Surrogate-model predictions

wurtzite AlN, defect pair of an interstitial Mn atom and an Al-on-N antisite defect by ML-predicted HSE06 -> E_bind for (Al(N)-Mn(i))^5+ formed from Al(N)^3+ + Mn(i)^2+ (> 0 is attractive) -0.46 eV
bixbyite Sc2O3, defect pair of an interstitial Na atom and Sc-site Al by estimated HSE06 -> E_bind for (Al(Sc)-Na(i))^- formed from Al(Sc)^0 + Na(i)^- (> 0 is attractive) 0.63 eV
2H-WSe2, defect pair of W-site Hf and Se-site Cl by surrogate HSE06 -> E_bind for (Cl(Se)-Hf(W))^- formed from Cl(Se)^+ + Hf(W)^2- (> 0 is attractive) 1.39 eV
hexagonal La2O3, defect pair of La-site Y and O-site P by ML-HSE06 -> E_bind for (P(O)-Y(La))^3+ formed from P(O)^3+ + Y(La)^0 (> 0 is attractive) 0.59 eV